Provenance: each value below was estimated by a machine-learned model emulating the named method, and none was calculated or measured. Some random noise has been added.

If you need the pair binding energy for neutral pair from neutral constituents (positive = bound) for bismuth substituting for oxygen next to rhenium substituting for gallium in monoclinic gallium oxide, estimated DFT-HSE06 gives -0.7 eV.
Applied to La on Sr's site next to Mo on Ti's site in tetragonal SrTiO3 (I4/mcm), estimated DFT-HSE06 gives the complex binding energy for neutral pair from neutral constituents (positive = bound) as 2.7 eV.
Note that the estimated DFT-HSE06 E$_{bind}$ (positive if bound) for neutral defects for the strontium-silicon pair (Sr$_\text{Mo}$–Si$_\text{S}$) in molybdenite (molybdenum(IV) sulfide) (P6$_{3}$/mmc) is 0.6 eV.
The value we adopt for the estimated DFT-HSE06 binding energy of the complex (positive = bound) for neutral pair from neutral constituents of the Sc_i–Li_i center in B4 zinc monoxide is 0.25 eV.
What does estimated DFT-HSE06 give for the binding energy (cost of moving the two defects far apart, all species neutral) of the Sb-on-W substitution in the first coordination shell of the vanadium adatom in monolayer WS2? 3.2 eV.
For the (Cr_i–S_i) defect complex in o-HfO2 (Pca21), the E_bind (neutral defects, isolated defects minus complex) expected from estimated DFT-HSE06 is 3.8 eV.
For the binding energy (positive if they attract) (between neutral defects) for Se on F's site next to Se on F's site in CaF2 (Fm-3m), the estimated DFT-HSE06 value is 1.8 eV.
